W$_{0.66}$P$_{0.34}$O$_{x}$ glass
functional: ML-r2SCAN+rVV10
remark: a learned potential made the glass
mean bond length ⟨d⟩: 1.79 angstrom

SnAg$_{2}$SrSe$_{2}$S$_{2}$ (C2, #5)
functional: ML-r2SCAN meta-GGA
r2SCAN band gap without spin-orbit coupling: 0.4 eV

La3CS (P63/mmc)
functional: ML-r2SCAN+rVV10
VLT (10 nm film): 48 %

LaNbCO6 (P3)
functional: ML-r2SCAN + SOC
E$_{g}$ (r2SCAN+SOC): 3.8 eV

La$_{3}$BiY$_{6}$Se$_{2}$ (C2/m, #12)
functional: ML-r2SCAN+rVV10
ρλ: 36 ×10⁻¹⁶ Ω m²

Sr2Ga4InGe3 (P-4m2)
functional: ML-r2SCAN meta-GGA
minimum unscreened ħω_p over polarizations: 1.6 eV

VTcSr$_{2}$O$_{6}$ (I4/m, #87)
functional: ML-r2SCAN+U and HSE06
sub-bandgap reflectance: 0.21

Bi$_{4}$PdRhBa$_{2}$ (Amm2, #38)
functional: ML-r2SCAN+rVV10
700–1350 nm absorption cross section per volume of a sphere in water in the small-particle limit: 7.3 μm²/μm³

NiPd$_{2}$Co (R$\bar{3}$m, #166)
functional: ML-r2SCAN meta-GGA
solar absorptance α$_{s}$ (opaque): 27 %

ZrTa2Tc (P-4)
functional: ML-r2SCAN meta-GGA
interband part of Im ε(ω) at a photon energy of 5 eV: 14

Sc2HfAl (P4/mmm)
functional: ML-r2SCAN meta-GGA
longitudinal acoustic velocity: 5.1 km/s

ZrHfGa3 (Cmcm)
functional: ML-r2SCAN meta-GGA
interband part of Im ε(ω) at a photon energy of 1.25 eV: 23